Estimates, from a fitted model

Table. ML-estimated forbidden gap [eV].
TlInTe1.94S0.1, 0.8
Cu2Sn0.74Si0.26S3, 1.3
Ce3Cr2Cl3O6, 2.4
Na2TaNb3O11, 3.5
Sr0.92Ba0.08CdSiS4, 3.6
Pb0.94Mg0.06Te0.45Se0.35S0.2, 0.43
Ca(AgSe)2, 1.6
Ag2Ni0.2Cu0.8O2, 1.2
RbAu2.92Ni0.08Se2, 1.7
PbAl6Te10, 1.7
GdHOSi (P4/nmm), 1.8
Ca2ZnSe2O7, 4.9
KMnNiSbSe4, 0.9
ZrEuS0.5Se2.5, 1.0
Ge0.45TePb0.55, 0.49
Ho2CN2O2, 4.7
Sr2ZrTe4, 0.61
CsCeSrS3, 2.6
Eu2ZnGe2S5.76Se0.24O, 2.3
AgIn3N2Se1.5S0.5, 0.9
Tl3TaTe3.96S0.04, 1.2
CrPb1.8Sr0.2O5, 2.2
SrGeAg2O4, 2.1
Au0.92Ta0.08S, 1.3